Surrogate-model predictions for possibly hypothetical materials (not simulated directly).

[ML-r2SCAN+rVV10] monoclinic Ba3Se4I2 in C2/c: hole mass = 1.92 m_e
[ML-DFT-r2SCAN] orthorhombic TiMgO3 in Pnma: hole mass = 2.11 m_e
[ML-DFT-r2SCAN] rhombohedral GaScZn3O6 in R3m: hole mass = 2.47 m_e
[ML-r2SCAN+rVV10] triclinic PdKI3 in P-1: hole mass = 2.00 m_e
[ML-DFT-r2SCAN] YFe3RhAs12 in P2/c: hole mass = 0.99 m_e
[ML-r2SCAN+rVV10] triclinic MgLiNa2Cl8 in P-1: hole mass = 5.8 m_e
[ML-DFT-r2SCAN] tetragonal CoLa2BaS5 in I4/mcm: hole mass = 1.88 m_e
[ML-DFT-r2SCAN] triclinic CrBaTeO6 in P-1: hole mass = 10.3 m_e
[ML-DFT-r2SCAN] trigonal Ta16SrBa7O48 in P-31m: hole mass = 4.0 m_e
[ML-DFT-r2SCAN] tetragonal SnBeSb2 in I-42d: hole mass = 0.244 m_e
[ML-r2SCAN+U] TiCo3O9 in C2: hole mass = 8.1 m_e
[ML-r2SCAN+rVV10] monoclinic V3TlO8 in P2/c: hole mass = 3.4 m_e
[ML-DFT-r2SCAN] triclinic Ag4Cu3Ta9GeO28 in P-1: hole mass = 9.2 m_e
[ML-DFT-r2SCAN] tetragonal RhTlLi2Rb2F10 in P4/mbm: hole mass = 21.2 m_e
[ML-r2SCAN+rVV10] tetragonal TlLiS2 in I-42d: hole mass = 1.04 m_e
[ML-r2SCAN+rVV10] orthorhombic AlK2CsAs2 in Ibam: hole mass = 1.32 m_e